- Na2 Nb5 O24 Sr6 Tb3 in I4/m, at 300 K: ML-DFT-r2SCAN Λ_median of heat-carrying phonons 10.0 nm